Machine-learning estimates, not calculations

4H-SiC, F substituting for C and S substituting for C side by side
functional: estimated HSE06
remark: shallow levels aren't counted
position of the +3/+2 level above the VBM: 1.85 eV